Output of a DFT surrogate for real and hypothetical materials (not first-principles results):

We ran ML-r²SCAN with HSE06 band edges on PtZn on InAlAs2(001) (remark: this method failed a lab check) and found that its electron injection barrier is 0.56 eV. When ErSi on 3C-SiC(110) is calculated with ML-r²SCAN with HSE06 band edges (remark: this method failed a lab check; 4f levels left out), the electron injection barrier is 0.67 eV. When a LaC2 contact on O-terminated diamond(001) is calculated with ML-r²SCAN with HSE06 band edges (remark: this method failed a lab check), the electron injection barrier is 3.58 eV. When a LaIr2 contact on ZnO(000-1) is calculated with ML-r²SCAN with HSE06 band edges (remark: this method failed a lab check), the electron injection barrier is 0.05 eV. When ZrNi3 on AlSb(001) is calculated with ML-r²SCAN with HSE06 band edges (remark: this method failed a lab check), the electron injection barrier is 0.92 eV. We ran ML-r²SCAN with HSE06 band edges on a MoN contact on diamond(001) (remark: this method failed a lab check) and found that its electron injection barrier is 4.13 eV. When InP3 on 3C-SiC(001) is calculated with ML-r²SCAN with HSE06 band edges (remark: this method failed a lab check), the electron injection barrier is 0.17 eV. When a TiGa3 contact on Si(001), with S segregation is calculated with ML-r²SCAN with HSE06 band edges (remark: this method failed a lab check), the electron injection barrier is 0.33 eV. When an Ag contact on AlGaN2(0001) is calculated with ML-r²SCAN with HSE06 band edges (remark: this method failed a lab check), the electron injection barrier is 1.56 eV. We ran ML-r²SCAN with HSE06 band edges on a TaSi2 contact on β-Ga2O3(100) (remark: this method failed a lab check) and found that its electron injection barrier is 0.38 eV. We ran ML-r²SCAN with HSE06 band edges on a Mg2La contact on diamond(001) (remark: this method failed a lab check) and found that its electron injection barrier is 4.35 eV. We ran ML-r²SCAN with HSE06 band edges on Pt2Ga3 on ZnTe(001) (remark: this method failed a lab check) and found that its electron injection barrier is 1.17 eV. We ran ML-r²SCAN with HSE06 band edges on a ZrGe2 contact on Cd2SeTe(110) (remark: this method failed a lab check) and found that its electron injection barrier is -0.18 eV. We ran ML-r²SCAN with HSE06 band edges on a Mo2B contact on Ge(110) (remark: this method failed a lab check) and found that its electron injection barrier is 0.49 eV. We ran ML-r²SCAN with HSE06 band edges on a PdSn contact on AlGaN2(10-10) (remark: this method failed a lab check) and found that its electron injection barrier is 2.14 eV. When GdSi on diamond(110) is calculated with ML-r²SCAN with HSE06 band edges (remark: this method failed a lab check; 4f levels left out), the electron injection barrier is 4.16 eV. When a Nb3Ir contact on SiGe(001) is calculated with ML-r²SCAN with HSE06 band edges (remark: this method failed a lab check), the electron injection barrier is 0.57 eV. We ran ML-r²SCAN with HSE06 band edges on a V3Si contact on c-BN(110) (remark: this method failed a lab check) and found that its electron injection barrier is 3.08 eV. We ran ML-r²SCAN with HSE06 band edges on a Hf2Ga3 contact on GaN(000-1) (remark: this method failed a lab check) and found that its electron injection barrier is 1.07 eV. When a Hf3Si2 contact on 3C-SiC(001) is calculated with ML-r²SCAN with HSE06 band edges (remark: this method failed a lab check), the electron injection barrier is 0.41 eV. When a HfGa3 contact on GaN(10-10) is calculated with ML-r²SCAN with HSE06 band edges (remark: this method failed a lab check), the electron injection barrier is 0.55 eV. When a Zr2Si contact on 4H-SiC(000-1) is calculated with ML-r²SCAN with HSE06 band edges (remark: this method failed a lab check), the electron injection barrier is 1.38 eV. We ran ML-r²SCAN with HSE06 band edges on an YC2 contact on InGaAs2(110) (remark: this method failed a lab check) and found that its electron injection barrier is -0.20 eV. When an YAs contact on AlN(000-1) is calculated with ML-r²SCAN with HSE06 band edges (remark: this method failed a lab check), the electron injection barrier is 2.65 eV.